Within ML-r2SCAN+U, CuMg6Y3As5O24 [R3] (remark: without LO-TO splitting) is found to have a top optical phonon of 812 cm⁻¹.

Ag2Zn [Imma] was studied in ML-r²SCAN (remark: without LO-TO splitting), where its top optical phonon equals 183 cm⁻¹.

Within ML-r²SCAN, Zn3LaP3 [Pnma] (remark: without LO-TO splitting) is found to have a top optical phonon of 344 cm⁻¹.

Within ML-r2SCAN+rVV10, guanidinium tribromocadmate (CdCN3H6Br3) [C2/c] (remark: without LO-TO splitting) is found to have a top optical phonon of 3695 cm⁻¹.